These calculated values have been blurred a little, so none is exact

We ran approximate HSE06 on H at an interstitial site as a nearest neighbour of Zr occupying one Hf site in polar orthorhombic HfO2 in Pca21 and found that its binding energy (positive if they attract) (between neutral defects) is -0.15 eV.